Output of a DFT surrogate for materials that may not exist (not first-principles results):

When wurtz-stannite AgCd2GaS4(110)/cubic ZrO2(111) is calculated with ML-r2SCAN+rVV10 with HSE06 band edges, the conduction offset (film less substrate) is -0.96 eV.

We ran ML-r2SCAN+rVV10 with HSE06 band edges on Aea2 Si2CN4(100) on Pnma MoO3(100) and found that its conduction offset (film less substrate) is 4.33 eV.

We ran ML-r2SCAN+rVV10 with HSE06 band edges on PuBr3-type DyCl3(001)/cubic BaTe(100), fit 2 (remark: 4f levels left out) and found that its conduction offset (film less substrate) is -1.02 eV.

We ran ML-r2SCAN+rVV10 with HSE06 band edges on tetragonal ZnF2(100)/hexagonal MgTe(10-10) and found that its conduction offset (film less substrate) is -1.13 eV.